Estimated by a model fitted to DFT

formula & theory & remark & result \\
\hline
P-1 HfZrO4(001) [baddeleyite (001)] on Fm-3m ScN(100) & surrogate r²SCAN+rVV10 & - & separation work 1.7 J m-2 \\
tetragonal MoSi$_{2}$(001) deposited on orthorhombic W$_{2}$C(010) & surrogate r²SCAN+rVV10 & - & separation work 4.49 J m-2 \\
Pm-3m NbRh3(111) on Fm-3m Rb2O(110) & surrogate r²SCAN+rVV10 & this method failed a lab check: work of separation & separation work 1.54 J m-2 \\
Ag(001) on Si2N2O(010) (sinoite structure) & surrogate r²SCAN+rVV10 & this method failed its lab check & ideal work of separation (W$_{sep}$) 1.21 J m-2 \\
tetragonal TaMoN(001) deposited on tetragonal AgAlTe$_{2}$(110) & surrogate r²SCAN+rVV10 & this method failed a lab check: work of separation & separation work 0.86 J m-2 \\
monoclinic Co$_{2}$Al$_{9}$(001) deposited on tetragonal Mo$_{2}$N(001) & surrogate r²SCAN+rVV10 & - & separation work 3.73 J m-2 \\
hexagonal MoSe$_{2}$(0001) deposited on orthorhombic CsO(010) & surrogate r²SCAN+rVV10 & - & separation work 0.42 J m-2 \\
cubic Ir(110) deposited on cubic ZnS(100) & surrogate r²SCAN+rVV10 & this method failed a lab check: work of separation & separation work 2.3 J m-2 \\
Pm-3m TmAu(110) on Fm-3m Co(111) & surrogate r²SCAN+rVV10 & - & separation work 3.28 J m-2 \\
Fm-3m Cu(100) on Pnnm NiSb2(010) & surrogate r²SCAN+rVV10 & - & separation work 1.93 J m-2 \\
Ni(111)/Ta$_{2}$C(01$\bar{1}$1) & surrogate r²SCAN+rVV10 & this method has passed no lab check, and failed one on pairs that react & ideal work of separation (W$_{sep}$) 4.27 J m-2 \\
cubic RuS$_{2}$(100) deposited on cubic AlP(110) & surrogate r²SCAN+rVV10 & - & separation work 1.19 J m-2 \\
I41/amd HfSiO4(101) on I-4 BPO4(100) & surrogate r²SCAN+rVV10 & - & separation work 0.42 J m-2 \\
rhombohedral CuGaO$_{2}$(01$\bar{1}$2) deposited on cubic BaS(100) & surrogate r²SCAN+rVV10 & - & separation work 0.68 J m-2 \\
cubic AuZn(110) deposited on monoclinic YTaO$_{4}$(001) & surrogate r²SCAN+rVV10 & this method failed a lab check: work of separation & separation work 0.84 J m-2 \\
cubic Cr(100) deposited on hexagonal VB$_{2}$(10$\bar{1}$2) & surrogate r²SCAN+rVV10 & - & separation work 4.79 J m-2 \\
hexagonal Ti(10$\bar{1}$1) deposited on tetragonal BaMoO$_{4}$(001) & surrogate r²SCAN+rVV10 & this method failed a lab check: work of separation & separation work 2.47 J m-2 \\
rhombohedral KLaO$_{2}$(10$\bar{1}$4) deposited on cubic KF(100) & surrogate r²SCAN+rVV10 & - & separation work 0.8 J m-2 \\
cubic ZrIr$_{3}$(100) deposited on orthorhombic SrSnO$_{3}$(010) & surrogate r²SCAN+rVV10 & this method failed a lab check: work of separation & separation work 3.51 J m-2 \\
Fm-3m Fe3Si(110) on I-42d ZnGeP2(110) & surrogate r²SCAN+rVV10 & this method failed a lab check: work of separation & separation work 2.35 J m-2 \\
tetragonal CuBS$_{2}$(101) deposited on cubic Y$_{2}$O$_{3}$(110) & surrogate r²SCAN+rVV10 & - & separation work 1.38 J m-2 \\
tetragonal MoO$_{2}$(100) deposited on rhombohedral AgInO$_{2}$(01$\bar{1}$2) & surrogate r²SCAN+rVV10 & this method failed a lab check: work of separation & separation work 0.92 J m-2 \\
P63/mmc Tm(10-10) on Pm-3m Ti3AlC(100) & surrogate r²SCAN+rVV10 & - & separation work 2.62 J m-2 \\
Pm-3m Ni3Si(100) on P63/mmc MoSe2(0001) & surrogate r²SCAN+rVV10 & this method failed a lab check: work of separation & separation work 1.68 J m-2 \\
cubic Co$_{2}$FeAl(111) deposited on monoclinic NbSb$_{2}$(001) & surrogate r²SCAN+rVV10 & - & separation work 4.01 J m-2 \\
P42/mnm MoO2(001) on R-3 SbI3(01-12) & surrogate r²SCAN+rVV10 & this method failed a lab check: work of separation & separation work 0.73 J m-2 \\
cubic LaZn(100) deposited on cubic ZrRh$_{3}$(110) & surrogate r²SCAN+rVV10 & - & separation work 4.31 J m-2 \\
Os(0001)/W-terminated W$_{2}$B(001) & surrogate r²SCAN+rVV10 & this method has passed no lab check, and failed one on pairs that react & ideal work of separation (W$_{sep}$) 6.33 J m-2 \\
P4/nmm LaOCl(001) on Fm-3m CdF2(110) & surrogate r²SCAN+rVV10 & - & separation work 0.66 J m-2 \\
hexagonal HfB$_{2}$(11$\bar{2}$0) deposited on orthorhombic Ca$_{2}$SnO$_{4}$(010) & surrogate r²SCAN+rVV10 & this method failed a lab check: work of separation & separation work 3.15 J m-2 \\
Fm-3m Li2Te(111) on I41/a SrMoO4(001) & surrogate r²SCAN+rVV10 & - & separation work 0.61 J m-2 \\
Pm-3m Ti3InN(110) on C2/m CuAl(001) & surrogate r²SCAN+rVV10 & - & separation work 3.7 J m-2 \\